# Output of a DFT surrogate for real and hypothetical materials

a-Sc33.6Ta4.1La3.3O46.1N13
functional: ML-HSE06
remark: a learned potential made the glass
predicted gap with tail states: 3.85 eV

Ti4Al16Ga6As9C4S (space group P4mm)
functional: ML-r2SCAN
predicted electronic band gap: 0.00 eV

rhombohedral RbDyO2(0001)/hexagonal cadmium sulfide (10-10) interface
functional: ML-r²SCAN+rVV10
remark: this method failed a lab check
ideal work of separation (W_sep): 0.28 J m⁻²

aluminum phosphide/Al0.1875Ga0.8125As0.125P0.875, (001) orientation, at the in-plane lattice constant of GaP
functional: ML-HSE06 with spin–orbit coupling
remark: this method failed a lab check
CBM of the second layer relative to the first layer: 0.51 eV

Sc3As2S (space group P-3m1), (10-12) surface plane
functional: ML-r2SCAN
E_vac − E_F: 3.41 eV

WSe2 (tungsten diselenide) (space group P63/mmc), V_W center
functional: ML-r²SCAN+rVV10 with HSE06 band edges
remark: further charges may be stable
(0/−1) thermodynamic transition level above the valence band edge: 0.51 eV

LaNi3 on Si(110)
functional: ML-r²SCAN with HSE06 band edges
remark: this method failed a lab check
n-type Schottky barrier: 0.47 eV

silver(001)/titanium carbide (110)
functional: ML-r²SCAN+rVV10
remark: this method failed a lab check
separation work: 2.37 J m⁻²